Surrogate-model predictions

Within estimated r2SCAN+rVV10, a Na3OCl(110) (Pm-3m)/LiI(100) (Fm-3m) stack is found to have an ideal work of separation of 0.3 J m⁻².
Within estimated r2SCAN+rVV10, a TiSe2(0001) (P-3m1)/RuAl(111) (Pm-3m) stack is found to have an ideal work of separation of 2.06 J m⁻².
Within estimated r2SCAN+rVV10, a PdGa(100) (P2_13)/ZrSiSe(001) (P4/nmm) stack is found to have an ideal work of separation of 0.89 J m⁻².
Within estimated r2SCAN+rVV10, P-6m2 NbN(10-12) on Fm-3m LaS(100) is found to have an ideal work of separation of 2.72 J m⁻².
a Be(10-11) (P6_3/mmc)/TiRe(100) (Pm-3m) stack was studied in estimated r2SCAN+rVV10, where its ideal work of separation equals 4.99 J m⁻².
R-3m B13C2(0001) on Pnna BiNbO4(010) was studied in estimated r2SCAN+rVV10 (remark: this method failed a lab check: work of separation), where its ideal work of separation equals 1.65 J m⁻².
a TaTe2(20-1) (C2/m)/YScO3(110) (Pnma) stack was studied in estimated r2SCAN+rVV10 (remark: this method failed a lab check: work of separation), where its ideal work of separation equals 0.46 J m⁻².
a SrF2(110) (Fm-3m)/NaInSe2(10-14) (R-3m) stack was studied in estimated r2SCAN+rVV10, where its ideal work of separation equals 0.57 J m⁻².
a NdZn(110) (Pm-3m)/TiRe(111) (Pm-3m) stack was studied in estimated r2SCAN+rVV10, where its ideal work of separation equals 3.55 J m⁻².
a SrNb4O6(001) (P4/mmm)/Zr(10-11) (P6_3/mmc) stack was studied in estimated r2SCAN+rVV10, where its ideal work of separation equals 2.32 J m⁻².
Within estimated r2SCAN+rVV10, a Ni3Sn4(001) (C2/m)/Sb2Te2Se(0001) (R-3m) stack (remark: this method failed a lab check: work of separation) is found to have an ideal work of separation of 0.63 J m⁻².
Within estimated r2SCAN+rVV10, a FeAl3Si2(100) (Pbcn)/AgAlSe2(101) (I-42d) stack (remark: this method failed a lab check: work of separation) is found to have an ideal work of separation of 1.13 J m⁻².